Provenance: each value below was estimated by a machine-learned model emulating the named method, and none was calculated or measured. Some random noise has been added.

In ML-predicted HSE, the binding energy (positive if they attract) (between neutral defects) associated with the Ni-Al pair (Niᵢ–Alᵢ) in Ge is about 1.39 eV.
The binding energy (positive if they attract) (between neutral defects) for a Ni-on-In substitution complexed with a Bi-on-P substitution in indium phosphide, according to ML-predicted HSE, is about 0.1 eV.
[ML-predicted r²SCAN+rVV10] The interfacial work of separation for a film of Pd (001) on RuO2 (110) with boron impurities at 7.1e14 cm⁻² at the interface (remark: this method has passed no lab check, and failed one on pairs that react) is about 2.6 J/m².
Next is Sc on Si's site next to interstitial Co in diamond cubic Si (Fd-3m), where ML-predicted HSE puts the E_b (neutral pair from neutral constituents, > 0 is attractive) at 1.42 eV.
[ML-predicted r²SCAN] The segregation energy for an interface between VSi2 and Ge (100) containing a single magnesium atom replacing Ge (remark: an idealized interface) is about -1.0 eV.
Our ML-predicted r²SCAN estimate of the bulk-to-interface segregation energy for an extra oxygen atom between lattice sites at the interface between PtGe2 and Si (100) (remark: an idealized interface) is about -0.7 eV.
Within ML-predicted r²SCAN, the segregation energy (dopant energy at the best interface site minus that inside the semiconductor) for the Pd2Si (Fe2P type)/SiGe (110) interface with the carbon-on-Si substitution (remark: an idealized interface) comes to about -0.44 eV.
If ML-predicted HSE is used for a single chromium interstitial held at a cluster of two Sn substituted next to a vacancy in germanium (Ge) (remark: all defects neutral), the resulting interstitial trapping energy is 1.78 eV.
At the ML-predicted r²SCAN+rVV10 level, the relaxed separation energy per unit area for a layer of In (101) on a substrate of RuSi (110) with 1.4e15 atoms/cm² of carbon sandwiched between them (remark: this method has passed no lab check, and failed one on pairs that react) is 0.8 J/m².
ML-predicted HSE puts the binding energy of the complex (neutral defects, > 0 is attractive) for a vacancy of Si next to Cu on Si's site in 3C-SiC (F-43m) at 0.2 eV.
ML-predicted HSE puts the stepwise interstitial binding energy for the complex formed when an interstitial sodium atom joins a vacancy with four N on neighbouring lattice sites in diamond-cubic Ge (No. 227) (remark: all defects neutral) at about 3.4 eV.
The ML-predicted r²SCAN value of the relaxed adhesion energy (work per area to split the interface, minimized over which surface keeps the impurity) for a film of Fe (110) on TiN (001) with an amount of fluorine equivalent to 0.20 ML at the interface (remark: not checked against measurements) is 0.6 J/m².
Here the E_bind for neutral pair from neutral constituents (> 0 is attractive) for a fluorine–fluorine defect pair (F_i–F_i) in cuprite (cuprous oxide) is given by ML-predicted HSE as about 1.2 eV.
When Bi on Ge's site next to interstitial B in zinc-blende SiGe (F-43m, an ordered alloy) is treated with ML-predicted HSE, the E$_b$ (neutral pair from neutral constituents, positive if bound) is 0.5 eV.
